These calculated values have been blurred a little, so none is exact.

Method: approximate r²SCAN (VASP, relaxed); property: electron injection barrier shift; structure: the In-for-Si substitution in layer 3 of a-Ti0.50(Si,Ge)0.50/Si0.5Ge0.5 interface sample 3 (site 1, NN: 2 Ge + 2 Si); value: about 0.07 eV.
In this work, the highest saddle-point energy for solute jumps for diffusion of cobalt-site copper via cobalt vacancies in hcp Co at the approximate r²SCAN level is about 0.83 eV.
The value we adopt for the approximate dielectric-dependent hybrid + spin-orbit coupling conduction band offset ΔE_c (positive if lower in β-Al0.5In0.25Ga1.25O3) of β-Al0.5In0.25Ga1.25O3/β-Ga2O3 on β-Al0.5In0.25Ga1.25O3(010) is 0.0 eV.
The approximate HSE06 segregation energy relative to bulk silicon for Al in place of Ge or Si at the interface of Si0.5Ge0.5 on Si(111) (1.95×10¹⁴ per cm²) (remark: the alloy is an ordered stand-in) is -0.4 eV.
Entry for the complex formed by gallium-site silicon and an oxygen self-interstitial in InGaZnO4 (P2/m, alloy with ordered site occupancy): approximate HSE06 metastable (0/-1) acceptor level below the conduction band = 1.52 eV.
The approximate HSE06 + spin-orbit coupling prediction for the conduction band offset ΔE_c (positive if lower in Hg0.5625Zn0.4375S) of the Hg0.5625Zn0.4375S/ZnS0.0625Se0.9375 heterojunction, (001) orientation, at the in-plane lattice constant of ZnSe is about 1.03 eV.
Our approximate r²SCAN estimate of the (+1/-1) transition level above the valence band for the complex formed by oxygen-site carbon and oxygen-site nitrogen in monoclinic Ga2O3 is 2.21 eV.
